Wherever a method is named below, the value is a machine-learned estimate of what it would give, not a calculation or measurement. Some random noise has been added.

In this work, the work of separation (relaxed, with the impurity staying on whichever surface gives the lower energy) for an overlayer of Al(001) on ReB2(10-10) (rhenium diboride structure) with 9.3e14 atoms/cm² of O at the buried interface (remark: not checked against measurements) at the ML-estimated r²SCAN level is 1.93 J m-2.
For silicon on the tin site complexed with the oxygen self-interstitial (Si_{Sn}–O_{i}) in cassiterite (tin dioxide), the binding energy (positive if they attract) (between neutral defects) expected from ML-estimated HSE is 0.2 eV.
[ML-estimated HSE] The Eb for neutral defects (> 0 is attractive) for the S–Pt complex (S_Ge–Pt_i) in zinc-blende Si0.5Ge0.5 (F-43m, no. 216, ordered alloy) is about 1.6 eV.
ML-estimated r²SCAN | the a-Y0.8Al0.2O1.5/Si(001) heterointerface hosting the S_Si substitutional defect (remark: an idealized interface; a learned potential made the glass) | interface segregation energy | about -1.5 eV
For reference, the ML-estimated r²SCAN work of separation (relaxed, with the impurity staying on whichever surface gives the lower energy) for LaAlO3(11-20) (rhombohedral perovskite structure) coated with V(110), with S impurities at 7.4e14 cm⁻² at the boundary (remark: not checked against measurements) is 0.50 J m-2.
The predicted interface segregation energy (referenced to the dopant inside the semiconductor, negative if the best interface site attracts it) for an interface between a-Zr0.8Sc0.2O1.9 and Ge(001) containing an extra Al atom between lattice sites (remark: an idealized interface; a learned potential made the glass), using ML-estimated r²SCAN, is -4.8 eV.
We report the ML-estimated HSE binding energy (positive if they attract) (between neutral defects) for F on As's site next to Sb on In's site in CuAu-I ordered InGaAs2 (P-4m2, an ordered alloy) as about 1.1 eV.
With the ML-estimated HSE functional, the association energy (neutral defects, energy released on pairing) for Co on Si's site next to Fe on Si's site in diamond cubic Si (Fd-3m) works out to 0.7 eV.
Question: For a complex of silicon replacing cerium and the hydrogen interstitial ($\mathrm{Si_{Ce}}$–$\mathrm{H_{i}}$) in fluorite cerium(IV) oxide, what is the binding energy (positive if they attract) (between neutral defects) in ML-estimated HSE? Answer: 2.27 eV.
What does ML-estimated r²SCAN give for the work of separation (relaxed, with the impurity staying on whichever surface gives the lower energy) of PtCoO2(11-20) (delafossite structure) coated with Tl(0001), with S at an areal density of 9.2 nm^-2 at the boundary (remark: not checked against measurements)? 0.8 J m-2.
Entry for Ti at an interstitial site at the interface of TiPt3 (relaxed from COD 1539263) on Si(110) (remark: an idealized interface): ML-estimated r²SCAN bulk-to-interface transfer energy (dopant energy at the best interface site minus that in the semiconductor) = -2.6 eV.
Using ML-estimated r²SCAN+rVV10, we find that the relaxed separation work (lower of the values for leaving the impurity on the film or on the substrate) for an overlayer of Pt(111) on Al2O3(0001) (corundum structure) with a sheet density of 3.8e14 N atoms per cm² at the buried interface (remark: this method failed a lab check: a work of adhesion's change between two substrates) is 1.1 J m-2.
The predicted E_bind (positive if bound) for neutral pair from neutral constituents for the (Ni_Si–Mo_Si) defect complex in 3C-carborundum (F-43m), using ML-estimated HSE, is 0.80 eV.
